Properties predicted by machine learning for known or invented materials (not simulated directly):

Task: estimate the ML-r²SCAN+rVV10 result for amorphous Sn81In12Si7 oxide (remark: a learned potential made the glass).
Answer: bond length averaged over all bonds 2.056 Å

Q: What does ML-r2SCAN give for Zr12Ti8P5S15O10 in C2/m?
A: The optical reflectivity R at 450 nm is 31.0 %.

Task: estimate the ML-r²SCAN+rVV10 result for P-3m1 PtSe2(0001) on Pbam Ca2SnO4(101).
Answer: interface dipole 0.58 eV

Task: estimate the ML-r²SCAN+rVV10 result for K₆Ge₂As₃S₄F₂ in P4/mmm.
Answer: smallest intraband plasma frequency 0.04 eV

Task: estimate the ML-r²SCAN shifted to the HSE06 gap result for Hg₂V₂O₇ in Pnma.
Answer: direct absorption onset at α = 1 μm⁻¹ 3.54 eV

Task: estimate the ML-r2SCAN result for Ba2PdPtSn4 in Amm2.
Answer: plasmonic figure of merit −ε′/ε″ at 633 nm 0.01

Q: What does ML-r2SCAN give for LaMgRu₂Al₇ in Pbam?
A: The bulk modulus (K) is 99 GPa.

Task: estimate the ML-r²SCAN+U result for AuMnTeO₆ in P4₂nm.
Answer: Debye temperature θD 404 K